Task: estimate the ML-r2SCAN with hybrid band edges result for 4H-SiC with an a-Si$_{0.9}$Ho$_{0.1}$O$_{1.67}$N$_{0.19}$ overlayer (remark: a learned potential made the glass; this method failed a lab check; 4f levels left out).
Answer: conduction band offset (insulator relative to the semiconductor) 2.58 eV

Q: What does ML-r2SCAN+U give for Na$_{3}$AlO$_{3}$ [#14] (absolute temperature 300 K)?
A: The monoisotopic lattice thermal conductivity is 2.58 W/m·K.

Q: What does ML-DFT-r2SCAN give for Mg2CdSe3 [Fdd2]?
A: The rigidity modulus is 16.7 GPa.

Task: estimate the ML-r2SCAN+rVV10 with HSE06 band edges result for P21/c LaTaO4(001) on Fd-3m Si(111).
Answer: valence-band offset (film minus the substrate) -3.58 eV